Estimated by a model fitted to DFT

Calculations on Ia-3 Tm2O3(110) on Fmmm Cs2P3(100) with surrogate r²SCAN+rVV10 yield a separation work of 0.7 J/m^2.

Calculations on a magnesium ditelluride (110) (Pa-3)/CaIn2P2(0001) (P63/mmc) junction with surrogate r²SCAN+rVV10 yield a separation work of 1.2 J/m^2.

Calculations on a dinickel silicide (101) (Pnma)/V6Si5(011) (Ibam) junction with surrogate r²SCAN+rVV10 yield a separation work of 3.9 J/m^2.

With surrogate r²SCAN+rVV10, we obtain for Pnma Ni2Ge(001) on I4/mmm TiH2(101) a separation work of 2.9 J/m^2.

With surrogate r²SCAN+rVV10, we obtain for a ZrW2(110) (Fd-3m)/HgIn(11-20) (R-3m) junction a separation work of 3.2 J/m^2.

With surrogate r²SCAN+rVV10, we obtain for a scandium trialuminide (100) (Pm-3m)/Zr3Al3C5(0001) (P63/mmc) junction a separation work of 2.3 J/m^2.

Calculations on Pm-3n Nb3Sn(100) on P42/mnm SnO2(110) with surrogate r²SCAN+rVV10 (remark: this method failed a lab check: work of separation) yield a separation work of 2.5 J/m^2.

Calculations on a tantalum diantimonide (001) (C2/m)/cadmium tin arsenide (110) (I-42d) junction with surrogate r²SCAN+rVV10 (remark: this method failed a lab check: work of separation) yield a separation work of 1.9 J/m^2.